# ML estimates for known or invented materials

ML-HSE06 with spin-orbit coupling where it matters, over all directions gives AuSbS3 [P2_1/c, No. 14] a me* of 0.59 m_e.